crystal, symmetry, method, result
Hf5Ta3N12 (hafnium tantalum nitride), "Pm, monoclinic", ML-r2SCAN meta-GGA, spectral width of the hyperbolic regime 0.034 eV
Na3PaTe4 (sodium protactinium telluride), "Cmmm, orthorhombic", ML-r²SCAN + SOC, spin-splitting strength α in the conduction band 0.0000 eV Å